compound & space group & system & method & energy of formation [eV] \\
\hline
DyRe$_2$ & P6$_3$/mmc, no. 194 & neutral Dy vacancy, Dy-rich conditions & ML-DFT (r2SCAN) & 3.87 \\
Sr$_2$PtSe$_4$ & Ama2, no. 40 & neutral Se vacancy, Se-rich conditions & ML-DFT (r2SCAN) & 1.43 \\
CoGeO3 & R-3 & neutral Ge vacancy, Ge-rich & ML-r²SCAN+U & 8.08 \\
Mo$_2$NdCuAl$_2$O$_9$ & P2/c, no. 13 & neutral O vacancy, O-rich conditions & ML-DFT (r2SCAN) & 4.92 \\
Mn6CoIr & Cmmm & neutral Co vacancy, Co-rich & ML-DFT (r2SCAN) & 1.97 \\
Li$_2$VO$_3$ & C2/m, no. 12 & neutral Li vacancy, Li-rich conditions & ML-r²SCAN+U & 2.99 \\
Hf3NbCo8 & R3m & neutral Co vacancy, Co-rich & ML-DFT (r2SCAN) & 1.98 \\
Hf(CO$_3$)$_2$ & P-3, no. 147 & neutral O vacancy, O-rich conditions & ML-DFT (r2SCAN) & 4.42 \\
IrSbTe$_4$ & P1, no. 1 & neutral Ir vacancy, Ir-rich conditions & ML-r²SCAN+rVV10 & 2.25 \\
Mn$_3$Fe$_2$Ge$_3$O$_{12}$ garnet & - & neutral O vacancy, O-rich conditions & ML-r²SCAN+U & 3.82 \\
Sr$_3$YIr$_2$O$_9$ & P6$_3$/mmc, no. 194 & neutral Sr vacancy, Sr-rich conditions & ML-DFT (r2SCAN) & 6.58 \\
Ba$_2$CuFeO$_3$S & P4/nmm, no. 129 & neutral Ba vacancy, Ba-rich conditions & ML-DFT (r2SCAN) & 5.12 \\